Estimates from a network trained on simulations (not simulated directly)

A neutral missing S atom in Sn3Pt3S4O2 [P42/mcm] (S-rich growth conditions) was studied in ML-DFT-r2SCAN, where its E_form equals 2.0 eV.

ML BiOCl in contact with PtTe was studied in ML-r2SCAN+rVV10, where its unrelaxed work of separation W_sep equals 0.2 J/m².

Within ML-DFT-HSE06, Sr8Bi15VO48 [P312] is found to have a predicted bandgap energy of 2.7 eV.

Within ML-r2SCAN with HSE06's shift, amorphous Hf80Ti13Zr7 oxide (remark: a learned potential made the glass; this method failed a lab check) is found to have a predicted Tauc gap of 4.4 eV.

Within ML-DFT-r2SCAN, Y2ScMn3Ge4Pt10 [P3m1] is found to have a predicted bandgap energy of 0.0 eV.

ML SnO in contact with HfTe2 was studied in ML-r2SCAN+rVV10, where its unrelaxed work of separation W_sep equals 0.2 J/m².

praseodymium orthotantalate (PrTaO4) [I41/amd] was studied in ML-DFT-r2SCAN, where its lattice contribution to the thermal conductivity at 300 K (directional average, single isotope per element, r2SCAN + BTE) equals 8 W m-1 K-1.

Within ML-r2SCAN+rVV10, P as a dilute alloying solute in elemental antimony (Sb) [R-3m] is found to have a dissolution energy from the elemental solute of 0.4 eV.

the MgRuGa (103) surface [I4mm] was studied in ML-DFT-r2SCAN, where its surface energy γ equals 1.4 J/m².

Within ML-DFT-r2SCAN, a Pd2B contact on Ge(111) is found to have an interfacial energy σ of 0.2 J/m².

Si vacancy in Ag2BeSiSe4 [I-4] was studied in ML-r2SCAN with HSE06 band edges (remark: further charges may be stable), where its (0/-) acceptor level above the valence band equals 1.3 eV.

Within ML-DFT-r2SCAN, La2Zr2O7 [Fd-3m] is found to have a me* of 1.4 m₀.

Within ML-r2SCAN+rVV10, P0.52Hf0.38Ti0.1O2.26 glass (remark: a learned potential made the glass) is found to have a Young modulus of 75 GPa.

GaAs0.8125Sb0.1875/Si0.46875Ge0.4375Sn0.09375 on GaAs(001) was studied in ML-HSE06 with spin–orbit coupling (remark: this method failed a lab check), where its valence band step from Si0.46875Ge0.4375Sn0.09375 to GaAs0.8125Sb0.1875 equals 0.0 eV.

Zn(0001) bonded to Ta2B(101) was studied in ML-r2SCAN+rVV10 (remark: this method failed a lab check), where its interface separation energy equals 3.3 J/m².

Ba2Sr2CaMgCu6S9 [P21] was studied in ML-DFT-HSE06, where its predicted bandgap energy equals 2.5 eV.

Within ML-r2SCAN with HSE06 band edges, a missing O atom in scandium orthoniobate (ScNbO4) [P2/c] (remark: further charges may be stable) is found to have a (+/0) donor level above the valence band of 3.9 eV.

GeBr2 [Fd-3m] was studied in ML-DFT-HSE06, where its predicted bandgap energy equals 3.2 eV.

Within ML-DFT-r2SCAN, the MgAl (021) surface [Cmcm] is found to have a work function of 3.8 eV.

Al on Mo's site in Mg3MoN4 [Pmn21] was studied in ML-DFT-HSE06 (remark: further charges may be stable), where its (+/0) donor level above the valence band equals 1.2 eV.

Ir(111) (Fm-3m) on top of BN(0001) (P63/mmc) was studied in ML-r2SCAN+rVV10 with HSE06 band edges (remark: this method failed a lab check), where its ΦBn equals 3.6 eV.

a Ge2ON2(010) (Cmc21)/B(11-20) (R-3m) heterostructure was studied in ML-r2SCAN+rVV10 with HSE06 band edges, where its valence band step from B to Ge2ON2 equals -3.4 eV.

Al0.125Ga0.875As0.75Sb0.25/In0.0625Al0.625Ga0.3125As on Ge0.875Sn0.125(110) was studied in ML-HSE06 with spin–orbit coupling (remark: this method failed a lab check), where its valence band step from In0.0625Al0.625Ga0.3125As to Al0.125Ga0.875As0.75Sb0.25 equals 0.5 eV.

Within ML-DFT-r2SCAN, Y2Cu3Ga5 [P4mm] is found to have an electron-phonon resistivity at 300 K of 16 μΩ cm.

silicon magnesium oxynitride glass (Si0.65Mg0.35O1.1N0.367) was studied in ML-DFT-r2SCAN (remark: a learned potential made the glass), where its static dielectric constant equals 7.4.

Ag2Pd [Cmcm] was studied in ML-DFT-r2SCAN, where its predicted bandgap energy equals 0.0 eV.

Within ML-DFT-r2SCAN, Rb2ZrSi2O7 [P21/m] is found to have a me* of 1.4 m₀.

Ag(111) (Fm-3m) on top of Ga2AsP(100) (P-4m2) [zincblende (110)], coincidence cell 2 was studied in ML-r2SCAN+rVV10 with HSE06 band edges (remark: this method failed a lab check), where its ΦBn equals 1.1 eV.

Within ML-DFT-r2SCAN, Be2SiO5 [Pnna] is found to have a predicted bandgap energy of 4.9 eV.

Within ML-DFT-r2SCAN, the Lu6V2C7 (111) surface [Fm-3m] is found to have a surface energy γ of 1.6 J/m².

In0.4375Ga0.5625As/Al0.625Ga0.375As0.8125Sb0.1875 on In0.375Al0.625As(001) was studied in ML-HSE06 with spin–orbit coupling (remark: this method failed a lab check), where its valence band step from Al0.625Ga0.375As0.8125Sb0.1875 to In0.4375Ga0.5625As equals 0.1 eV.

Within ML-DFT-r2SCAN, LaAuZn2 [Pmma] is found to have an elastic shear modulus of 24 GPa.